orthorhombic Al1 O3 Sc1 (space group #62), erbium-on-aluminum substitution (Er_{Al}) / ML-r2SCAN with HSE06 band edges (remark: further charges may be stable; 4f levels left out) / donor level (+1/0) above Ev: 0.74 eV
film of SiC(100) (F4̄3m) on orthorhombic MoO₃(100) / ML-r2SCAN+rVV10 with HSE06 band edges / valence-band edge of SiC above that of MoO₃: 1.49 eV
amorphous Hf89Mo11 oxynitride with 25% N / ML-r2SCAN+rVV10 (remark: a learned potential made the glass) / Young's modulus: 155 GPa
GdBi3PIO8 (space group P4/mmm) / ML-r2SCAN and HSE06 / ε(0): 37.8
film of hexagonal Hf(101̄0) on tetragonal SrAu₂O₄(110) / ML-r2SCAN+rVV10 (remark: this method failed a lab check) / work of separation W_sep: 6.88 J/m²
Al3Zn2In3Si2N10 (space group P-1) / ML-r2SCAN meta-GGA / heat of formation: -0.82 eV atom⁻¹
trigonal B1 Bi1 C16 K2 Ni1 (space group #156) / ML-r2SCAN, quasi-harmonic to first order / mean linear thermal expansion coefficient at 300 K from r2SCAN: 8.3 ppm/K
hexagonal Bi2 O12 Pb1 Si3 Sr2 (space group #176) / ML-r2SCAN meta-GGA (remark: without LO-TO splitting) / highest phonon wavenumber at q = 0 (without LO–TO splitting): 1016 cm⁻¹
As(0001) contact to monolayer BiOI / ML-r2SCAN+rVV10 / unrelaxed separation energy per unit area: 0.23 J/m²
tetragonal Au1 La1 Pd4 Si1 (space group #123), (001) face / ML-r2SCAN meta-GGA / WF: 4.58 eV
stack with a mixed oxide of niobium (75%) and gallium (25%) between amorphous SiO₂ and amorphous HfO₂ / ML-r2SCAN meta-GGA (remark: a learned potential made the glass; this method failed a lab check; the HfO2 is largely crystalline) / Vt shift: -0.093 V
olivine-type MgMnGeO₄ / ML-r2SCAN+U / effective mass of a hole (m*h): 9.0 m_0
triclinic Ba5 Na10 S6 Se4 (space group #1) / ML-r2SCAN+rVV10 (remark: without LO-TO splitting) / highest phonon wavenumber at q = 0 (without LO–TO splitting): 263 cm⁻¹
film of monoclinic La₂SiO₅(010) on tetragonal ZrSiO₄(110) / ML-r2SCAN+rVV10 with HSE06 band edges / valence-band edge of La₂SiO₅ above that of ZrSiO₄: 1.07 eV
monoclinic O6 S1 Sr2 Zn1 (space group #4) / ML-r2SCAN meta-GGA / estimated Eg: 3.71 eV
hexagonal Ti (space group #194), dilute Ir dopant / ML-r2SCAN meta-GGA / enthalpy of solution from the pure element: -1.36 eV